Learned estimates of DFT results for materials that may not exist.

Formula  Functional  Remark  Electron injection barrier [eV]
monolayer MoSi2N4 contacted by WSi2(110)  ML-r2SCAN+rVV10 with HSE06 band edges  this method failed a lab check  0.4